* barium tin oxide (Ba4Sn3O10) [P1, no. 1]: ML-DFT (r2SCAN) maximum piezoelectric coupling k² for the thickness mode 1.1 %
* Ti3Ni4Sb6As2O22 [Fmm2, no. 42]: ML-DFT (r2SCAN) maximum piezoelectric coupling k² for the thickness mode 2.4 %
* RbFe(HPO4)F2 [C2221, no. 20]: ML-r2SCAN+U and HSE06 maximum piezoelectric coupling k² for the thickness mode 0.0 %
* C3S [R3m, no. 160]: ML-DFT (r2SCAN) maximum piezoelectric coupling k² for the thickness mode 1.9 %
* Sc4CO4 [Cmc21, no. 36]: ML-DFT (r2SCAN) maximum piezoelectric coupling k² for the thickness mode 1.8 %
* MgCa2CdSe4 [I-42m]: ML-r2SCAN+rVV10 and r2SCAN maximum piezoelectric coupling k² for the thickness mode 5.2 %
* Li2Si2O5 [Ccc2]: ML-DFT (r2SCAN) maximum piezoelectric coupling k² for the thickness mode 5.7 %
* Zn3SiO5 [R3m, no. 160]: ML-DFT (r2SCAN) maximum piezoelectric coupling k² for the thickness mode 1.8 %
* In5Cu2Ag2SbS12 [I-42m, no. 121]: ML-DFT (r2SCAN) maximum piezoelectric coupling k² for the thickness mode 0.5 %
* Cs4BiSb2Pb [P212121, no. 19]: ML-r2SCAN+rVV10 and r2SCAN maximum piezoelectric coupling k² for the thickness mode 0.1 %
* lead silver titanium sulfide (PbAg2TiS4) [I222, no. 23]: ML-DFT (r2SCAN) maximum piezoelectric coupling k² for the thickness mode 2.5 %
* AgGaGeTe4 [I-4, no. 82]: ML-r2SCAN+rVV10 and r2SCAN maximum piezoelectric coupling k² for the thickness mode 0.3 %
* SrCaSeS [R3m, no. 160]: ML-r2SCAN+rVV10 and r2SCAN maximum piezoelectric coupling k² for the thickness mode 0.0 %
* Na8SiO6 [P63cm]: ML-DFT (r2SCAN) maximum piezoelectric coupling k² for the thickness mode 0.5 %
* Sr4MgAl2Si3O14 [P1, no. 1]: ML-DFT (r2SCAN) maximum piezoelectric coupling k² for the thickness mode 0.6 %
* Pu2In4Te3Se15 [P1]: ML-r2SCAN+rVV10 and r2SCAN maximum piezoelectric coupling k² for the thickness mode 4.7 %
* DyNiSb [F-43m]: ML-DFT (r2SCAN) maximum piezoelectric coupling k² for the thickness mode 0.6 %
* barium tin oxide (BaSn2O3) [Pnn2, no. 34]: ML-r2SCAN+U and HSE06 maximum piezoelectric coupling k² for the thickness mode 1.9 %
* La6Al2SbS14 [P3, no. 143]: ML-DFT (r2SCAN) maximum piezoelectric coupling k² for the thickness mode 6.3 %
* Cu2MnPtTe3S [Cm, no. 8]: ML-DFT (r2SCAN) maximum piezoelectric coupling k² for the thickness mode 0.7 %
* barium scandium aluminum sulfide (Ba2ScAlS5) [Cmc21, no. 36]: ML-r2SCAN+rVV10 and r2SCAN maximum piezoelectric coupling k² for the thickness mode 0.3 %
* Sr2Ca2O2TeS [P3m1, no. 156]: ML-DFT (r2SCAN) maximum piezoelectric coupling k² for the thickness mode 2.5 %
* barium zirconium nitride (BaZrN2) [I-42d, no. 122]: ML-DFT (r2SCAN) maximum piezoelectric coupling k² for the thickness mode 2.4 %
* Mg3Pb2(BO3)3Cl [C2]: ML-DFT (r2SCAN) maximum piezoelectric coupling k² for the thickness mode 1.0 %
* mercury cadmium telluride (HgCd2Te3) [Cc, no. 9]: ML-r2SCAN+rVV10 and r2SCAN maximum piezoelectric coupling k² for the thickness mode 0.1 %
* rhodium gallium oxide (RhGaO3) [Pna21, no. 33]: ML-r2SCAN+U and HSE06 maximum piezoelectric coupling k² for the thickness mode 1.3 %
* zinc strontium iron oxide (ZnSrFe4O8) [R3m, no. 160]: ML-r2SCAN+U and HSE06 maximum piezoelectric coupling k² for the thickness mode 0.3 %
* Zr3TaTiNbO9 [C2, no. 5]: ML-r2SCAN+U and HSE06 maximum piezoelectric coupling k² for the thickness mode 0.6 %
* Mg2GaSbO6 [R3, no. 146]: ML-DFT (r2SCAN) maximum piezoelectric coupling k² for the thickness mode 0.9 %
* Ra2Na21Pa2P7O35 [P63, no. 173]: ML-DFT (r2SCAN) maximum piezoelectric coupling k² for the thickness mode 0.8 %
* Li2BeSiTe3S [Cm, no. 8]: ML-DFT (r2SCAN) maximum piezoelectric coupling k² for the thickness mode 0.9 %
* HgZnTeSe [R3m, no. 160]: ML-r2SCAN+rVV10 and r2SCAN maximum piezoelectric coupling k² for the thickness mode 0.4 %